- orthorhombic La2O3 in Pnma, (001) face, from the bulk band edges: ML-HSE electron affinity 1.4 eV
- Mg3CdSe4 in Pmn21, (010) surface, from the bulk band edges: ML-r2SCAN+rVV10 electron affinity 3.8 eV
- monoclinic SbAsTiS3 in P2_1/m, (001) face, from the bulk band edges: ML-HSE electron affinity 4.8 eV
- orthorhombic Y3Ge2O8Br in Pnma, (010) face, from the bulk band edges: ML-r²SCAN electron affinity 3.0 eV
- monoclinic Ba5Hf8O21 in C2/c, (100) face, from the bulk band edges: ML-r²SCAN electron affinity -0.1 eV
- monoclinic Ga6Sb4Te3S10 in P2_1/m, (113) face, from the bulk band edges: ML-r²SCAN electron affinity 4.3 eV
- orthorhombic Tl2Te3 in Pnma, (201) face, from the bulk band edges: ML-r2SCAN+rVV10 electron affinity 4.1 eV
- cubic IrScTe in P2_13, (210) face, from the bulk band edges: ML-r²SCAN electron affinity 3.2 eV
- HfCr2O6 in C2/m, (010) surface, from the bulk band edges: ML-HSE electron affinity 5.1 eV
- orthorhombic Ga4Ni7O13 in Fmmm, (111) face, from the bulk band edges: ML-r²SCAN electron affinity 3.3 eV
- monoclinic C8H10K2N2Cd in C2/c, (11-1) face, from the bulk band edges: ML-r2SCAN+rVV10 electron affinity 0.8 eV
- Ba3InRu2O9 in C2/c, (130) surface, from the bulk band edges: ML-HSE electron affinity 3.1 eV
- rhombohedral GdGaO2 in R-3m, (11-20) face, from the bulk band edges: ML-HSE electron affinity 1.9 eV
- rhombohedral SiTe3 in R3, (0001) face, from the bulk band edges: ML-r2SCAN+rVV10 electron affinity 4.2 eV
- orthorhombic SrMg(CO3)2 in Pmc2_1, (110) face, from the bulk band edges: ML-r²SCAN electron affinity 0.9 eV
- Ga4SbP3 in P-43m, (210) surface, from the bulk band edges: ML-r2SCAN+rVV10 electron affinity 4.0 eV